Machine-learning estimates, not calculations

Compound & Theory & Work of separation [J/m2] \\
\hline
Ir(100) (Fm$\bar{3}$m)/Ni$_2$B(110) (I4/mcm) junction & ML-r2SCAN+rVV10 & 4.93 \\